Machine-learning estimates, not calculations

crystal	method	remark	work of separation W_sep [J/m²]
Sb2Te3 (0001) on top of CsBr (110)	ML-estimated r2SCAN+rVV10	-	0.23
Ta2C (10-10) on top of AlF3 (01-12)	ML-estimated r2SCAN+rVV10	this method failed a lab check: work of separation	1.29
MgCu2 (111) on top of TaB (001)	ML-estimated r2SCAN+rVV10	-	3.86
Al (100) on top of hexagonal NbN (10-10)	ML-estimated r2SCAN+rVV10	-	2.99
TiB2 (0001) on top of ZnSiN2 (100)	ML-estimated r2SCAN+rVV10	this method failed a lab check: work of separation	4.29
I4/mmm MoSi2(110) on P-3m1 Ta2C(0001)	ML-estimated r2SCAN+rVV10	-	5.03
P-3m1 BaMg2P2(0001) on P-3m1 Er2O2Se(0001)	ML-estimated r2SCAN+rVV10	-	0.9
Pd2Si (10-10) on top of β-MoTe2 (001)	ML-estimated r2SCAN+rVV10	-	1.36